Learned estimates of DFT results for possibly hypothetical materials (not first-principles results)

## Im-3m Nb(110) on a P2/c GdTaO4(001) substrate
ML-r2SCAN+rVV10 with HSE06 band edges results
remark: this method failed a lab check; 4f levels left out
electron barrier: 1.3 eV

## ordered In0.75Ga0.25Sb (space group P-43m, cubic), substitutional Mg on the Ga site
ML-DD-RSH-CAM results
remark: further charges may be stable
transition level above valence band (0/-1): 0.0 eV

## monolayer antimonene on Mg(0001)
ML-r2SCAN+rVV10 results
unrelaxed work of separation: 0.5 J/m²

## trirutile MoCr2O6
ML-HSE results
electronic permittivity: 6.6

## SrNd4Sb2O12 (space group I4/m)
ML-r²SCAN results
hole mass: 3.0 m_e

## Ce2Li8BaAs6 (space group P-1, triclinic)
ML-r²SCAN results
remark: without LO-TO splitting
highest zone-center phonon frequency: 398 cm⁻¹

## K3TlV2O8 (space group P21/m)
ML-r²SCAN results
hole mass: 6 m_e

## TaNa3BaSiO7 (space group P2_1/c, monoclinic)
ML-HSE results
predicted band gap: 5.7 eV

## Ta (space group R-3m, rhombohedral), lanthanum dissolved at low concentration
ML-r2SCAN+rVV10 results
heat of solution from its element: 2.8 eV

## Al6Sc2Te5S7 (space group Pmn2_1, orthorhombic), temperature: 300
ML-r2SCAN+rVV10 results
mean lattice thermal conductivity with one isotope of each element at 300 K by the Boltzmann equation in r2SCAN: 3.0 W/(m K)

## amorphous SiO2/HfO2 with an oxide layer of Ag
ML-r²SCAN results
remark: a learned potential made the glass; this method failed a lab check; the HfO2 is largely crystalline
threshold shift: -0.95 V

## Be4SrCN2 (111) surface (space group P4/mmm, tetragonal)
ML-r²SCAN results
ionization potential: 3.1 eV

## R-3c CaCO3(10-14)/P4_2/mnm TiO2(110) stack
ML-r2SCAN+rVV10 with HSE06 band edges results
valence offset (film less substrate): -0.2 eV

## CaS2H2 (space group Pnnm, orthorhombic), Ca self-interstitial
ML-HSE results
remark: further charges may be stable
transition level above valence band (+1/0): 3.6 eV

## AuNi4Zr (space group F-43m, cubic)
ML-r²SCAN results
bulk modulus: 204 GPa

## Ga3MnSc3Ge2 (21-31) surface (space group P-62m, hexagonal)
ML-r²SCAN results
work function: 4.0 eV

## KGdGeSe4 (space group P21), at 300 K
ML-r2SCAN+rVV10 results
isotopically pure lattice thermal conductivity: 0.8 W/(m K)

## IrSr4O6 (space group R-3c, rhombohedral)
ML-r2SCAN+rVV10 results
bulk modulus: 112 GPa

## CuAu(101) bonded to B-terminated MgB2(0001)
ML-r2SCAN+rVV10 results
remark: this method failed a lab check
work of separation: 3.2 J/m²

## V3Sc/a-SiO2 interface
ML-r²SCAN results
remark: a learned potential made the glass; this method failed a lab check
effective work function: 3.4 eV

## Sc3Ir2 (space group P63/mmc)
ML-r2SCAN+rVV10 results
formation energy: -0.9 eV per atom

## SrAl2Sb4 (space group Pnma)
ML-r²SCAN results
electronic permittivity by r2SCAN: 16

## Ti3Rh5 on GaP(110)
ML-r²SCAN results
interface energy: 0.6 J/m²

## Si1−xGex (x = 0.5)/Si1−xGex (x = 0.71875) interface, pseudomorphic on Si(001)
ML-HSE06 + SOC results
remark: this method failed a lab check
electron barrier from the first layer into the second: 0.1 eV

## AlCO4 (space group P-3, trigonal)
ML-r2SCAN+rVV10 results
mean electron effective mass: 6 electron masses

## Mg21Ni5Sn3Ge7Rh7 (170) surface (space group Cmcm, orthorhombic)
ML-r²SCAN results
work function: 3.8 eV

## CdNa2SiS4 (space group C2, monoclinic)
ML-r2SCAN+rVV10 results
formation energy: -1.1 eV per atom

## Rh2Y3 (011) surface (space group Pnnm, orthorhombic)
ML-r²SCAN results
work function: 3.0 eV

## Ta2CaO6 (1-21) surface (space group P-1, triclinic)
ML-r²SCAN results
ionization potential: 7.1 eV

## monolayer MoSSe (Se side down) on Pb(100)
ML-r2SCAN+rVV10 with HSE06 band edges results
remark: this method failed a lab check
electron barrier: 0.6 eV

## Ba2SrAl2Se2S4 (space group P21)
ML-r²SCAN results
remark: without LO-TO splitting
highest zone-center phonon frequency: 478 cm⁻¹

## EuYTaBi2O9 (space group P21/c)
ML-r²SCAN results
bulk modulus: 134 GPa